Values estimated by a neural network (not simulated directly)

[ML-r²SCAN] Ag (space group Fm-3m), dilute Co solute: heat of solution with respect to the pure elemental solute = 1.2 eV
[ML-HSE06+SOC] interface of In0.6875Ga0.3125As0.8125P0.1875 with AlAs0.375P0.5625Sb0.0625 on a (001) In0.8125Ga0.1875P substrate (remark: this method failed a lab check): conduction band offset ΔE_c (positive if lower in In0.6875Ga0.3125As0.8125P0.1875) = 0.4 eV
[ML-r²SCAN] amorphous tantalum zirconium titanium oxide (Zr/(Ta+Zr+Ti) = 0.29, Ti/(Ta+Zr+Ti) = 0.19) (remark: a learned potential made the glass): static dielectric constant ε_0 = 21
[ML-r²SCAN] Au2Ni2O (space group C2/m): bulk modulus B_0 = 142 GPa
[ML-r2SCAN with HSE06 band edges] orthorhombic BaBiO2Cl (space group Cmcm), Cl antisite on the O site (remark: further charges may be stable): ε(+1/0) − E_v = 3.2 eV
[ML-r²SCAN] orthorhombic EuPtSb (space group Pnma): estimated electronic band gap = 0.0 eV
[ML-r²SCAN] W2B/SiGe (110) interface: interface energy = 1.7 J/m²
[ML-r2SCAN+rVV10] amorphous B60Si28Ca12 oxide (remark: a learned potential made the glass): density ρ = 2.2 g cm⁻³
[ML-r²SCAN] cubic BaScFeO4 (space group Fd-3m), (1 1 0) face: IP = 4.2 eV
[ML-G0W0 with spin-orbit coupling] orthorhombic CsAgZnS2 (space group Cmme): estimated electronic band gap = 3.7 eV
[ML-r²SCAN] ZrW2/3C-SiC (001) interface: interface energy = 1.7 J/m²
[ML-r²SCAN] trigonal Hg2ZnS3 (space group P3m1), (11-20) face, from the bulk band edges: IP = 5.7 eV
[an ML model of the study of a defect (r2SCAN+rVV10, against HSE06's band edges)] tetragonal ordered Mg0.5Zn0.5Te (space group P-4m2), substitutional Ge on the Te site (remark: further charges may be stable): formation energy of the defect with the Fermi level at mid-gap, under growth conditions that favour it = 2.2 eV
[ML-r2SCAN with HSE06 band edges] half-Heusler TaRuSb, substitutional Sn on the Sb site (remark: further charges may be stable): ε(+1/0) − E_v = 0.1 eV
[ML-r²SCAN] V5Pt3 (space group I4/mcm): estimated electronic band gap = 0.0 eV
[an ML model of a dielectric-dependent hybrid+SOC] interface of β-AlGaO3 with β-Al1.5In0.25Ga0.25O3 on a (001) β-AlGaO3 substrate (remark: this method failed a lab check): valence band offset ΔE_v (positive if lower in β-Al1.5In0.25Ga0.25O3) = 0.1 eV
[ML-r2SCAN+rVV10] monoclinic Bi2In3S7 (space group C2/m), (3 1 -1) face: surface energy per unit area = 0.4 J/m²
[ML-r²SCAN] orthorhombic Sr2Cu7Si2Pd3 (space group Cmm2): resistivity ρ at 300 K = 22 μΩ cm
[ML-r²SCAN] Sc4Ni2PtZn (space group R-3m): shear modulus = 48 GPa
[ML-r2SCAN+rVV10] a-As–Se–S (22 at.% As, 64 at.% Se and 14 at.% S) (remark: a learned potential made the glass): per-atom formation energy = 0.0 eV atom⁻¹
[ML-HSE] tetragonal CaMnGe (space group P4/nmm): estimated electronic band gap = 0.4 eV
[ML-r²SCAN] K4Ba3Ge2N6 (space group C2/m), (001) surface: IP = 1.4 eV
[ML-r2SCAN+rVV10] C4H4O2N2 (space group P-1): shear modulus = 8 GPa
[ML-r2SCAN and r2SCAN+rVV10] triclinic C7H6ClNO5 (space group P-1): ε_∞ = 2.9